Surrogate-model predictions

c-Si, nearest-neighbour pair of a single Ag atom replacing Si and B at a site normally held by Si
functional: ML-HSE06
remark: shallow levels aren't counted
ε(0/-1) measured down from the conduction band edge: 0.6 eV

m-ZrO2, Na on Zr's site next to W on Zr's site
functional: surrogate HSE06
remark: shallow levels aren't counted
transition level below conduction band (+2/+1): 5.01 eV

HfZrO4 (space group Pc), single Sr atom replacing Hf paired with Ba at a site normally held by Hf at nearest-neighbour distance, an ordered alloy
functional: surrogate HSE06
remark: shallow levels aren't counted
distance of the -2/-4 level below the conduction band: 3.65 eV

4H-SiC (space group P63mc), As on Si's site next to Cr on C's site
functional: ML-HSE06
remark: shallow levels aren't counted
+2/+1 level below the conduction band minimum: 2.25 eV

anatase TiO2, nearest-neighbor pair of Zr in place of one Ti atom and a Sr atom occupying a Ti site
functional: surrogate HSE06
remark: shallow levels aren't counted
depth of the +1/0 level below the CBM: 2.78 eV

quartz-type GeO2, Y on Ge's site next to interstitial Mn
functional: estimated HSE06
remark: shallow levels aren't counted
charge transition level (+2/+1) below the conduction band minimum: 4.7 eV

wurtzite BeO, As on O's site next to Re on Be's site
functional: ML-HSE06
remark: shallow levels aren't counted
+1/0 transition level relative to the CBM (downward): 4.73 eV

InGaZnO4 (space group P2/m), complex of La substituting for Ga and a N_i interstitial, an ordered alloy
functional: ML-predicted HSE06
remark: shallow levels aren't counted
E_C − ε(0/-1): 0.82 eV